Machine-learning estimates for known or invented materials:

ML-r2SCAN meta-GGA run on triclinic GeSrTe3 (No. 2), pair of Ge_Sr and Sr_Ge antisite defects, charge: 0 finished: energy required to interchange two atoms on nearby lattice sites = 1.64 eV
ML-r2SCAN meta-GGA run on orthorhombic Cu2InPt6 (No. 71), neutral vacant Pt site, under platinum-rich conditions finished: defect formation enthalpy ΔH_f = 0.63 eV
ML-r2SCAN meta-GGA run on TiIrPtGa (I-4m2), neutral Ti vacancy, Ti-rich finished: defect formation enthalpy ΔH_f = 2.50 eV
ML-r2SCAN with HSE06's shift run on melt-quenched amorphous niobium barium oxynitride (Ba/(Nb+Ba) = 0.33, N/(N+O) = 0.49) (remark: a learned potential made the glass; this method failed a lab check) finished: estimated Tauc band gap = 3.13 eV
ML-r2SCAN meta-GGA run on orthorhombic Co2Ir2Ni3Pt(112) surface (No. 65) finished: surface energy = 2.23 J/m²
ML-DD-RSH-CAM run on hexagonal AgS7SnY3 (No. 173), vacant Ag site (remark: further charges may be stable) finished: ε(0/1-) − E_v = 0.62 eV
ML-r2SCAN meta-GGA run on hexagonal ErHfN2 (No. 194) (remark: 4f levels left out) finished: estimated electronic band gap = 0.00 eV
ML-RPBE run on orthorhombic GeSc2Se(021) surface (No. 63) finished: adsorption energy of atomic nitrogen at the GGA-RPBE level = -0.39 eV